Learned estimates of DFT results for possibly hypothetical materials (not simulated directly)

ML-r2SCAN meta-GGA run on orthorhombic SrSiP₂ (P2₁2₁2₁, #19), temperature: 300 K finished: k_L (no isotope scattering) = 1.7 W m⁻¹ K⁻¹
ML-r²SCAN+U run on cubic ZnCaFe₄O₈ (F-43m, #216), temperature: 300 K finished: k_L (no isotope scattering) = 9 W m⁻¹ K⁻¹
ML-r²SCAN+rVV10 run on triclinic HfCdTeSe₂ (P-1, #2) finished: direction-averaged phonon thermal conductivity of the isotopically pure crystal at 300 K from the Boltzmann transport equation with r2SCAN = 1.5 W m⁻¹ K⁻¹
ML-r2SCAN meta-GGA run on tetragonal copper magnesium tin sulfide (I-4, #82) finished: direction-averaged phonon thermal conductivity of the isotopically pure crystal at 300 K from the Boltzmann transport equation with r2SCAN = 6 W m⁻¹ K⁻¹
ML-r2SCAN meta-GGA run on triclinic Ca₄La₇YO₁₆ (P1, #1), temperature: 300 K finished: k_L (no isotope scattering) = 2.8 W m⁻¹ K⁻¹
ML-r2SCAN meta-GGA run on tetragonal SrGaInS₄ (P4/nbm, #125), temperature: 300 K finished: k_L (no isotope scattering) = 3.0 W m⁻¹ K⁻¹
ML-r2SCAN meta-GGA run on rhombohedral LN (R-3, #148) finished: direction-averaged phonon thermal conductivity of the isotopically pure crystal at 300 K from the Boltzmann transport equation with r2SCAN = 3.0 W m⁻¹ K⁻¹
ML-r²SCAN+U run on Mg2Mn3O8 (Pmn21), at 300 K finished: k_L (no isotope scattering) = 18 W m⁻¹ K⁻¹
ML-r2SCAN meta-GGA run on YVO4 (I41/amd), at 300 K finished: k_L (no isotope scattering) = 9 W m⁻¹ K⁻¹
ML-r2SCAN meta-GGA run on triclinic Ba₇Be₂As₃P₃ (P1, #1), temperature: 300 K finished: k_L (no isotope scattering) = 1.1 W m⁻¹ K⁻¹
ML-r²SCAN+rVV10 run on tetragonal KInI₂ (P4/mmm, #123), temperature: 300 finished: direction-averaged phonon thermal conductivity of the isotopically pure crystal at 300 K from the Boltzmann transport equation with r2SCAN = 0.8 W m⁻¹ K⁻¹
ML-r²SCAN+rVV10 run on orthorhombic KErCl₄ (Pnna, #52), temperature: 300 K finished: k_L (no isotope scattering) = 0.7 W m⁻¹ K⁻¹
ML-r2SCAN meta-GGA run on monoclinic zinc monoarsenide (P2₁/c, #14), temperature: 300 finished: direction-averaged phonon thermal conductivity of the isotopically pure crystal at 300 K from the Boltzmann transport equation with r2SCAN = 3 W m⁻¹ K⁻¹
ML-r²SCAN+rVV10 run on tetragonal BaCa₄S₅ (I4/mmm, #139) finished: direction-averaged phonon thermal conductivity of the isotopically pure crystal at 300 K from the Boltzmann transport equation with r2SCAN = 6 W m⁻¹ K⁻¹
ML-r²SCAN+rVV10 run on tetragonal Mg₅Te₄Se (I-4m2, #119), temperature: 300 finished: direction-averaged phonon thermal conductivity of the isotopically pure crystal at 300 K from the Boltzmann transport equation with r2SCAN = 10 W m⁻¹ K⁻¹
ML-r2SCAN meta-GGA run on K4TiSiAs4 (P1), temperature: 300 finished: direction-averaged phonon thermal conductivity of the isotopically pure crystal at 300 K from the Boltzmann transport equation with r2SCAN = 0.7 W m⁻¹ K⁻¹
ML-r2SCAN meta-GGA run on rhombohedral Cs₃As₄P₃ (R3, #146), temperature: 300 K finished: k_L (no isotope scattering) = 0.31 W m⁻¹ K⁻¹
ML-r²SCAN+rVV10 run on tetragonal BaZnCl₄ (I4₁/a, #88), temperature: 300 K finished: k_L (no isotope scattering) = 1.1 W m⁻¹ K⁻¹
ML-r2SCAN meta-GGA run on orthorhombic ZnGaSbTe (Pmn2₁, #31), temperature: 300 K finished: k_L (no isotope scattering) = 15 W m⁻¹ K⁻¹
ML-r2SCAN meta-GGA run on monoclinic ScAl₃N₄ (P2₁, #4), temperature: 300 K finished: k_L (no isotope scattering) = 69 W m⁻¹ K⁻¹
ML-r2SCAN meta-GGA run on tetragonal CaBeBCN (P4/mbm, #127), temperature: 300 K finished: k_L (no isotope scattering) = 22 W m⁻¹ K⁻¹
ML-r2SCAN meta-GGA run on rhombohedral silver ferrite (R-3m, #166), temperature: 300 K finished: k_L (no isotope scattering) = 21 W m⁻¹ K⁻¹
ML-r²SCAN+rVV10 run on In10Te3As3P3Se3 (Pmm2), at 300 K finished: k_L (no isotope scattering) = 3.0 W m⁻¹ K⁻¹
ML-r²SCAN+rVV10 run on monoclinic KS₄ (C2, #5), temperature: 300 K finished: k_L (no isotope scattering) = 0.5 W m⁻¹ K⁻¹
ML-r2SCAN meta-GGA run on Ga3YN4 (Cm), at 300 K finished: k_L (no isotope scattering) = 25 W m⁻¹ K⁻¹
ML-r2SCAN meta-GGA run on trigonal CdSi₂₀As₂ (P-3m1, #164) finished: direction-averaged phonon thermal conductivity of the isotopically pure crystal at 300 K from the Boltzmann transport equation with r2SCAN = 14 W m⁻¹ K⁻¹
ML-r2SCAN meta-GGA run on orthorhombic Mg₅Al₂Si₂N₈ (Pbcn, #60), temperature: 300 K finished: k_L (no isotope scattering) = 14 W m⁻¹ K⁻¹
ML-r2SCAN meta-GGA run on monoclinic Zr₂Ru₃SbAs (P2₁, #4), temperature: 300 finished: direction-averaged phonon thermal conductivity of the isotopically pure crystal at 300 K from the Boltzmann transport equation with r2SCAN = 9 W m⁻¹ K⁻¹
ML-r²SCAN+rVV10 run on monoclinic Zn₂Sn₂Sb₃As (C2, #5) finished: direction-averaged phonon thermal conductivity of the isotopically pure crystal at 300 K from the Boltzmann transport equation with r2SCAN = 11 W m⁻¹ K⁻¹
ML-r2SCAN meta-GGA run on monoclinic NaScP₂S₆ (C2/m, #12), temperature: 300 K finished: k_L (no isotope scattering) = 1.6 W m⁻¹ K⁻¹
ML-r2SCAN meta-GGA run on tetragonal Zn₂TeS (P-4m2, #115), temperature: 300 finished: direction-averaged phonon thermal conductivity of the isotopically pure crystal at 300 K from the Boltzmann transport equation with r2SCAN = 13 W m⁻¹ K⁻¹
ML-r2SCAN meta-GGA run on orthorhombic LiAl(SeO₄)₂ (Aem2, #39) finished: direction-averaged phonon thermal conductivity of the isotopically pure crystal at 300 K from the Boltzmann transport equation with r2SCAN = 2.5 W m⁻¹ K⁻¹